Estimates from a network trained on simulations for possibly hypothetical materials (not calculations).

compound, symmetry, functional, colour CIELAB (L*)
trigonal Sr6Co2Ni2Ir3Rh3, "P3m1, no. 156", ML-r²SCAN, 75.6
monoclinic Zr4VFeIr2Br2, "C2, no. 5", ML-r²SCAN, 74.3